ML estimates:

We ran ML-LDA on the (0001) surface of ScTcAl (space group R3) and found that its surface energy σ is 1.99 J m-2.
We ran ML-r2SCAN+rVV10 on a (1 0 0)-oriented surface of Gd$_{4}$As$_{3}$ (space group I$\bar{4}$3d) and found that its surface energy σ is 1.24 J m-2.
We ran an ML model of a dielectric-dependent hybrid+SOC on the β-Al$_{0.25}$In$_{0.25}$Ga$_{1.5}$O$_{3}$–β-Al$_{0.75}$In$_{0.5}$Ga$_{0.75}$O$_{3}$ heterointerface, (010) orientation, at the in-plane lattice constant of β-Al$_{1.5}$In$_{0.25}$Ga$_{0.25}$O$_{3}$ (remark: this method failed a lab check) and found that its valence band step from β-Al$_{0.75}$In$_{0.5}$Ga$_{0.75}$O$_{3}$ to β-Al$_{0.25}$In$_{0.25}$Ga$_{1.5}$O$_{3}$ is -0.04 eV.
We ran ML-r²SCAN on La2YGa2 (space group C2/m) and found that its predicted band gap is 0.00 eV.
When GaAs(110) [F$\bar{4}$3m] on Lu$_{2}$WO$_{6}$(100) [P2/c], lattice match 2 is calculated with ML-r2SCAN+rVV10 (remark: this method failed a lab check), the interfacial work of separation is 0.82 J m-2.
When a Ca-on-Zn antisite defect in CaZn$_{2}$N$_{2}$ (space group P$\bar{3}$m1) is calculated with ML-r2SCAN with HSE06 band edges (remark: further charges may be stable), the (+/0) defect level above the top of the valence band is 0.01 eV.
When amorphous In$_{25}$Li$_{14.3}$Si$_{5.4}$O$_{55.4}$ is calculated with ML-r2SCAN with HSE06's shift (remark: a learned potential made the glass; this method failed a lab check), the predicted optical gap E$_{opt}$ from Tauc extrapolation is 2.79 eV.
We ran ML-r2SCAN with HSE06's shift on amorphous Si$_{21.4}$Al$_{9.4}$K$_{8.2}$O$_{61}$ (remark: a learned potential made the glass; this method failed a lab check) and found that its predicted optical gap E$_{opt}$ from Tauc extrapolation is 6.36 eV.
When CaBi$_{4}$Se$_{7}$ (space group C2/m) is calculated with ML-r²SCAN, the modulus of rigidity (G) is 17.1 GPa.
When Ba$_{2}$Sr$_{2}$BeO$_{5}$ (space group P2$_{1}$/m) is calculated with ML-r2SCAN+U and HSE06, the clamped-ion dielectric permittivity ε(∞) is 3.51.
We ran ML-DD-RSH-CAM on F vacancy in MgAlF5 (space group C2221) (remark: further charges may be stable) and found that its (0/-) defect level above the top of the valence band is 9.34 eV.
When Mg$_{2}$BN$_{2}$F (space group Pnma) is calculated with ML-r²SCAN, the hole effective mass m$_{h}$* is 1.51 mₑ.
We ran ML-HSE06+SOC on GaSb/Al0.375Ga0.625As on InP(001) (remark: this method failed a lab check) and found that its conduction band step from GaSb to Al$_{0.375}$Ga$_{0.625}$As is -0.32 eV.
We ran ML-r²SCAN on BaCa$_{4}$Ge$_{2}$Pd$_{2}$Pt$_{4}$ (space group P1) and found that its bulk modulus B$_{0}$ is 76 GPa.
We ran ML-r²SCAN on Mn$_{3}$Cu$_{2}$Al$_{2}$ (space group R3) and found that its bulk modulus B$_{0}$ is 103 GPa.
When K$_{2}$RbAs$_{3}$O$_{12}$ (space group P321) is calculated with ML-r²SCAN, the hole effective mass m$_{h}$* is 21.8 mₑ.